Estimated by a model fitted to DFT

monoclinic ZrO2, La replacing a Zr atom next to Na replacing a Zr atom by surrogate HSE06 -> pair binding energy at total charge -2 0.53 eV
C in Fd-3m, Mg substituting for C and the Fe_i defect side by side by ML-predicted HSE06 -> binding energy (positive if they attract) (Mg_C(+1) + Fe_i(+1) → Mg_C–Fe_i(+2)) 3.16 eV
HfO2 in P21/c, Co migration by the interstitial mechanism, monoclinic, charge +1 by ML-predicted r2SCAN -> migration barrier 2.99 eV
β-Ga2O3 in C2/m, first-neighbour pair formed by Mg on the Ga sublattice and the Ta_Ga substitutional defect by estimated HSE06 (remark: shallow levels aren't counted) -> +1/0 level, VBM-referenced 3.79 eV
crystalline InGaZnO4, with Ga and Zn ordered in rows, Ta_Ga-In_i pair by ML-predicted HSE06 (remark: shallow levels aren't counted) -> (+2/+1) level measured from the valence band maximum 2.77 eV
rutile TiO2, one Ta atom in place of a host Ti atom in the first coordination shell of the F_O substitutional defect by ML-HSE06 -> association energy for F_O(0) + Ta_Ti(+1) → F_O–Ta_Ti(+1) -0.09 eV
YOF, Ti interstitial in the +2 charge state, rhombohedral by ML-estimated HSE06 -> migration barrier 1.48 eV
zinc-blende InP, single Sr atom replacing In and the C_P substitutional defect side by side by surrogate HSE06 -> binding energy (positive if they attract) (C_P(-1) + Sr_In(-1) → C_P–Sr_In(-2)) -0.21 eV
3C-SiC, Si-site Nb with an adjacent Si vacancy in charge state -1 by estimated HSE06 -> energy barrier for diffusion (excluding formation) 4.92 eV
α-quartz SiO2, C substituting for Si as a nearest neighbour of Zn substituting for Si by ML-HSE06 (remark: shallow levels aren't counted) -> 0/-1 thermodynamic level (from VBM) 1.94 eV
GeO2 in P42/mnm, Cr migration by the interstitial mechanism, rutile, charge +2 by estimated HSE06 -> kinetic barrier to long-range diffusion 1.41 eV
orthorhombic Si2N2O, nearest-neighbour pair of substitutional I on the N site and N on the O sublattice by ML-estimated HSE06 (remark: shallow levels aren't counted) -> transition level above valence band (+2/+1) 0.65 eV